Estimates for ideal, clean interfaces

{"compound": "WC-type ZrTe(10-11) on a body-centered tetragonal In(101) substrate", "method": "ML-r²SCAN+rVV10", "work of separation [J/m2]": 1.7}
{"compound": "tetragonal CuAu(101) on an anti-ThCr2Si2-type La2BiO2(101) substrate", "method": "ML-r²SCAN+rVV10", "work of separation [J/m2]": 1.4}
{"compound": "α-Ga(100) on a hexagonal Zr(0001) substrate", "method": "ML-r²SCAN+rVV10", "work of separation [J/m2]": 3.2}
{"compound": "L12 CuAu3(100) on a monoclinic HfTe3(001) substrate", "method": "ML-r²SCAN+rVV10", "work of separation [J/m2]": 1.2}